Values estimated by a neural network for known or invented materials (not simulated directly)

With ML-r2SCAN+rVV10, we obtain for Ga and Pb on each other's sites in GaPbTe (R-3m) (charge: 0) a formation energy of a close antisite pair of 0.65 eV. Calculations on one calcium and one titanium atom with their lattice sites swapped in Ca₂TiSe₄ (Fd3̄m) (charge: 0) with ML-r2SCAN+rVV10 yield a formation energy of a close antisite pair of 2.06 eV. With ML-r2SCAN, we obtain for H and N on each other's sites in C13H12ClNO (P21) (charge: 0) a formation energy of a close antisite pair of 1.21 eV. Calculations on one sulfur and one tellurium atom with their lattice sites swapped in Sc₆As₃Te₂S (C2/m) (charge: 0) with ML-r2SCAN yield a formation energy of a close antisite pair of 0.01 eV. Calculations on one yttrium and one sulfur atom with their lattice sites swapped in Y₂ZrS₅ (I4₁/a) (charge: 0) with ML-r2SCAN+rVV10 yield a formation energy of a close antisite pair of 7.09 eV. Calculations on C and N on each other's sites in C2H8NO5P (P21/c) (charge: 0) with ML-r2SCAN+rVV10 yield a formation energy of a close antisite pair of 0.90 eV. With ML-r2SCAN, we obtain for one indium and one titanium atom with their lattice sites swapped in InTi₇N₈ (Fm3̄m) (charge: 0) a formation energy of a close antisite pair of 1.52 eV. Calculations on Pt and Se on each other's sites in Pt5Se4 (P21/c) (charge: 0) with ML-r2SCAN yield a formation energy of a close antisite pair of 2.23 eV. With ML-r2SCAN, we obtain for one ruthenium and one hafnium atom with their lattice sites swapped in hexagonal HfRuP (charge: 0) a formation energy of a close antisite pair of 2.39 eV. With ML-r2SCAN, we obtain for one europium and one niobium atom with their lattice sites swapped in Eu₅Nb₇GaB (P4̄3m) (charge: 0) a formation energy of a close antisite pair of 1.58 eV. With ML-r2SCAN, we obtain for In and Ru on each other's sites in Ru3In2Sb5 (I4/mmm) (charge: 0) a formation energy of a close antisite pair of 2.98 eV. With ML-r2SCAN, we obtain for Al and Mg on each other's sites in MgAl2S4 (Fd-3m) (charge: 0) a formation energy of a close antisite pair of 0.67 eV.